According to ML-r²SCAN+rVV10 with HSE06 band edges, a film of cubic NaF(100) on cubic CdF$_{2}$(111) has a valence band offset (NaF relative to CdF$_{2}$) of -0.03 eV. According to ML-r²SCAN+rVV10 with HSE06 band edges, a film of trigonal SrMg$_{2}$Bi$_{2}$(10$\bar{1}$1) on tetragonal NaMgAs(001) has a valence band offset (SrMg$_{2}$Bi$_{2}$ relative to NaMgAs) of 1.22 eV.